# Estimates from a network trained on simulations for known or invented materials

- CuMg2Ti (I4/mmm): ML-DFT-r2SCAN width of hyperbolic range 0.000 eV
- IrNi3Ca4 (Pm): ML-DFT-r2SCAN bulk over shear modulus 2.00